Estimated by a model fitted to DFT

- Sn (100)/MoC (10−11) (tungsten carbide type): ML-estimated r2SCAN+rVV10 (remark: this method has passed no lab check, and failed one on pairs that react) work of separation 2.5 J/m²
- body-centered cubic Li (110)/tetragonal Bi2O2Se (103): ML-estimated r2SCAN+rVV10 (remark: this method failed a lab check: work of separation) work of separation 1.7 J/m²
- orthorhombic Ru5Si3 (010)/cubic V3Ge (110): ML-estimated r2SCAN+rVV10 work of separation 6.2 J/m²
- orthorhombic Ti6Ge5 (010)/cubic La (111): ML-estimated r2SCAN+rVV10 work of separation 2.6 J/m²
- Fe(110) on MoSi-ended Mo3Si(001) (A15 structure): ML-estimated r2SCAN+rVV10 (remark: this method has passed no lab check, and failed one on pairs that react) work of separation 4.5 J/m²
- rhombohedral perovskite LaCuO3 (01-12)/orthorhombic Ru5Si3 (110): ML-estimated r2SCAN+rVV10 work of separation 4.1 J/m²
- P-Ti3AlC (100)/tetragonal BaNb7O9 (001): ML-estimated r2SCAN+rVV10 work of separation 3.4 J/m²
- cubic KZnF3 (100)/orthorhombic RuP2 (101): ML-estimated r2SCAN+rVV10 work of separation 1 J/m²
- hexagonal La (0001)/tetragonal CoPt (001): ML-estimated r2SCAN+rVV10 work of separation 4.1 J/m²
- β-DyH2 (111)/orthorhombic Sr2Ge (001): ML-estimated r2SCAN+rVV10 (remark: this method failed a lab check: work of separation) work of separation 0.8 J/m²
- tetragonal LuVO4 (100)/trigonal BiPO4 (10-10): ML-estimated r2SCAN+rVV10 work of separation 1.4 J/m²
- cubic Ti2C (100)/orthorhombic GeS (100): ML-estimated r2SCAN+rVV10 (remark: this method failed a lab check: work of separation) work of separation 2.2 J/m²
- cubic LaCd (110)/GdFeO3-type SrRuO3 (100): ML-estimated r2SCAN+rVV10 work of separation 3.8 J/m²
- L12 TmIn3 (100)/cubic HfO2 (111): ML-estimated r2SCAN+rVV10 (remark: this method failed a lab check: work of separation) work of separation 1.2 J/m²
- I-42d MgSiAs2(110) on P4bm Ba2TiSi2O8(100): ML-estimated r2SCAN+rVV10 work of separation 1.1 J/m²
- hexagonal LaCu2 (0001)/rock-salt NbN (100): ML-estimated r2SCAN+rVV10 work of separation 2 J/m²